Surrogate-model predictions

Within ML-estimated r2SCAN+rVV10, Ti3AlC2(0001) [P6_3/mmc] on Ba2ZnN2(001) [I4/mmm] (remark: this method failed a lab check: work of separation) is found to have a work of separation of 1.09 J/m^2.
Mo2N(100) [I4_1/amd] on TiAl(110) [P4/mmm] was studied in ML-estimated r2SCAN+rVV10, where its work of separation equals 4.24 J/m^2.
Within ML-estimated r2SCAN+rVV10, TaSe3(001) [P2_1/m] on HfO2(110) [Fm-3m] (remark: this method failed a lab check: work of separation) is found to have a work of separation of 0.54 J/m^2.
Within ML-estimated r2SCAN+rVV10, Mg(0001) on top of GaPO4(01−12) (berlinite structure) (remark: this method failed a lab check: a work of adhesion's change between two substrates) is found to have a work of separation of 1.52 J/m^2.
P-3m1 Sc2C(0001) on F-43m ZnSe(110) was studied in ML-estimated r2SCAN+rVV10 (remark: this method failed a lab check: work of separation), where its work of separation equals 2.08 J/m^2.
Within ML-estimated r2SCAN+rVV10, LaYO3(110) [Pnma] on B6P(0001) [R-3m] is found to have a work of separation of 2.75 J/m^2.
Within ML-estimated r2SCAN+rVV10, C2/m CuAl(11-2) on P21/m HfS3(001) (remark: this method failed a lab check: work of separation) is found to have a work of separation of 0.92 J/m^2.
Cmcm CrB(010) on Pnma Li3PO4(100) was studied in ML-estimated r2SCAN+rVV10 (remark: this method failed a lab check: work of separation), where its work of separation equals 0.88 J/m^2.
Within ML-estimated r2SCAN+rVV10, NbRu(110) [P4/mmm] on TiC(100) [Fm-3m] is found to have a work of separation of 3.81 J/m^2.
Within ML-estimated r2SCAN+rVV10, I4/mcm Ta2B(001) on Pm-3m TiIr3(100) is found to have a work of separation of 6.14 J/m^2.
Within ML-estimated r2SCAN+rVV10, F-43m GaAs(110) on Pnma CaTiO3(001) is found to have a work of separation of 1.13 J/m^2.
Within ML-estimated r2SCAN+rVV10, Zr2Ni(211) [I4/mcm] on TbVO4(110) [I4_1/amd] (remark: this method failed a lab check: work of separation) is found to have a work of separation of 2.6 J/m^2.
CoF2(101) [P4_2/mnm] on NaBiO3(0001) [R-3] was studied in ML-estimated r2SCAN+rVV10, where its work of separation equals 0.45 J/m^2.
CrO2(100) [P4_2/mnm] on Ba2ZnBi2(110) [Ibam] was studied in ML-estimated r2SCAN+rVV10 (remark: this method failed a lab check: work of separation), where its work of separation equals 1.31 J/m^2.
Immm RbO(001) on P-4m2 InGaAs2(001) [zincblende (100)] was studied in ML-estimated r2SCAN+rVV10, where its work of separation equals 0.41 J/m^2.
NbSe2(0001) [P6_3/mmc] on CaCl2(010) [Pnnm] was studied in ML-estimated r2SCAN+rVV10 (remark: this method failed a lab check: work of separation), where its work of separation equals 0.19 J/m^2.